ML-r2SCAN+rVV10 with HSE06 band edges gives single-layer PbI₂ in contact with Ti(0001) (remark: this method failed a lab check) an electron barrier of 1.24 eV.
ML-r2SCAN with HSE06 band edges predicts that O-site N (N_O) in HfSn₁₅O₃₂ in Fmmm, #69 (remark: further charges may be stable) has a transition level above valence band (+1/0) of 0.48 eV.
ML-r2SCAN with HSE06 band edges predicts that a N vacancy (V_N) in Sr₂MgN₂ in I4/mmm, #139 (remark: further charges may be stable) has a transition level above valence band (+1/0) of 1.46 eV.
ML-r2SCAN meta-GGA predicts that amorphous S95W5 oxide (remark: a learned potential made the glass) has a static dielectric constant of 6.64.